crystal; method; remark; electron barrier height [eV]
AlN(000-1) covered by Ir2Si; ML-r2SCAN with HSE06 band edges; this method failed a lab check; 2.15
Ca2In on 4H-SiC(000-1); ML-r2SCAN with HSE06 band edges; this method failed a lab check; 2.37
AlAs(001) covered by AuIn2; ML-r2SCAN with HSE06 band edges; this method failed a lab check; 1.08
3C-SiC(110) covered by Hf2Cu; ML-r2SCAN with HSE06 band edges; this method failed a lab check; 0.38
Au2Pb on Si(111), with segregated Er; ML-r2SCAN with HSE06 band edges; "this method failed a lab check; 4f levels left out"; 0.49
YNi on AlN(10-10); ML-r2SCAN with HSE06 band edges; this method failed a lab check; 2.62
O-terminated diamond(111) covered by YTe; ML-r2SCAN with HSE06 band edges; this method failed a lab check; 3.94
AlSb(110) covered by VSn2; ML-r2SCAN with HSE06 band edges; this method failed a lab check; 1.07
TaS2 on 3C-SiC(110); ML-r2SCAN with HSE06 band edges; this method failed a lab check; 0.14
ZnO(0001) covered by Ni2Ge; ML-r2SCAN with HSE06 band edges; this method failed a lab check; 0.18
GaN(10-10) covered by RhGa; ML-r2SCAN with HSE06 band edges; this method failed a lab check; 1.16
Ge(110) covered by MgAu; ML-r2SCAN with HSE06 band edges; this method failed a lab check; 0.65
CdS(10-10) covered by VNi2Ga; ML-r2SCAN with HSE06 band edges; this method failed a lab check; 0.14
N-terminated diamond(111) covered by Ca2In; ML-r2SCAN with HSE06 band edges; this method failed a lab check; 0.90
c-BN(001) covered by Sm; ML-r2SCAN with HSE06 band edges; "this method failed a lab check; 4f levels left out"; 3.48
Si(111) covered by TiSb, with segregated Mg; ML-r2SCAN with HSE06 band edges; this method failed a lab check; 0.30
6H-SiC(000-1) covered by Pt5Ga3; ML-r2SCAN with HSE06 band edges; this method failed a lab check; 0.89
6H-SiC(000-1) covered by MoRh3; ML-r2SCAN with HSE06 band edges; this method failed a lab check; 1.05
YSe on Si(110); ML-r2SCAN with HSE06 band edges; this method failed a lab check; 0.71
6H-SiC(000-1) covered by PdGa5; ML-r2SCAN with HSE06 band edges; this method failed a lab check; 2.30
SiGe(001) covered by YIr; ML-r2SCAN with HSE06 band edges; this method failed a lab check; 0.39
ZnO(0001) covered by Nb3In; ML-r2SCAN with HSE06 band edges; this method failed a lab check; -0.55
InGaAs2(110) covered by TiNi3; ML-r2SCAN with HSE06 band edges; this method failed a lab check; -0.15
AlN(0001) covered by ErAs; ML-r2SCAN with HSE06 band edges; "this method failed a lab check; 4f levels left out"; 2.53